Q: What does ML-DFT (r2SCAN) give for a neutral missing Ca atom in GaCaGe3 [P2_1/m] (Ca-rich)?
A: The ΔE_f is 2.83 eV.

Task: estimate the ML-r2SCAN+rVV10 result for c-BN (110) on rock-salt NdN (100), fit 2 (remark: this method failed a lab check).
Answer: interface separation energy 0.88 J m⁻²

Task: estimate the ML-r2SCAN with HSE06's shift result for amorphous Sb26Ge4S41Hf29 (remark: a learned potential made the glass; this method failed a lab check).
Answer: predicted Tauc optical gap 1.60 eV

Task: estimate the ML-HSE06 + spin-orbit coupling result for the SiGe (Ge fraction 0.34375)–AlGaAs (Al fraction 0.5) heterointerface on a (110) GaAs substrate (remark: this method failed a lab check).
Answer: CBO (Al0.5Ga0.5As − Si0.65625Ge0.34375) 0.53 eV

Task: estimate the ML-r2SCAN+rVV10 with HSE06 band edges result for a hexagonal NiSb (10-11) contact to tetragonal TeO2 (100) (remark: this method failed a lab check).
Answer: φ_Bn 1.76 eV

Task: estimate the ML-DFT (r2SCAN) result for Zn2RuY4Ge [P4/mmm].
Answer: plasma frequency ω_p 3.39 eV

Task: estimate the ML-r2SCAN+rVV10 result for glassy Al0.48K0.28Na0.13P0.11Ox (remark: a learned potential made the glass).
Answer: energy of formation ΔE_f -2.83 eV/atom

Task: estimate the ML-r2SCAN+U on a learned potential's paths result for Y vacancy migration in CrYSO6 [P-31c] (ion charge: 3, path: the easiest).
Answer: migration energy ΔE_m 3.70 eV